Approximate values from a learned model for real and hypothetical materials

ML-r2SCAN+rVV10 run on barium cadmium telluride BaCdTe2 [Pnma] finished: vibrational free energy (298 K) = -80 meV/atom
ML-r2SCAN run on Ca-Bi compound CaBi13 [Fm-3c] finished: vibrational free energy (298 K) = -97 meV/atom
ML-r2SCAN run on copper aluminum titanium sulfide CuAlTiS4 [I4/mmm] finished: vibrational free energy (298 K) = 6 meV/atom
ML-r2SCAN+U run on MgSrGa(PH4)2F2 [P-1] finished: vibrational free energy (298 K) = 118 meV/atom
ML-r2SCAN+rVV10 run on ThHTeBr [P63/mmc] finished: vibrational free energy (298 K) = 4 meV/atom
ML-r2SCAN run on zirconium aluminum nitride Zr3AlN2 [P63/mmc] finished: vibrational free energy (298 K) = 25 meV/atom
ML-r2SCAN run on magnesium vanadium oxide Mg4V2O9 [P-3c1] finished: vibrational free energy (298 K) = 57 meV/atom
ML-r2SCAN run on niobium lanthanum carbide Nb2LaC [P63/mmc] finished: vibrational free energy (298 K) = -3 meV/atom
ML-r2SCAN run on calcium copper fluoride CaCu2F7 [C2/c] finished: vibrational free energy (298 K) = 15 meV/atom
ML-r2SCAN+U run on zinc vanadium oxide ZnV2O6 [P21] finished: vibrational free energy (298 K) = 49 meV/atom
ML-r2SCAN run on Mn4GaMo4C [P21/c] finished: vibrational free energy (298 K) = 1 meV/atom
ML-r2SCAN run on YBiP2O8 [I-4m2] finished: vibrational free energy (298 K) = 60 meV/atom